Compound, Theory, Interface energy [J/m²]
W2B on Si(001), ML-r2SCAN, 1.7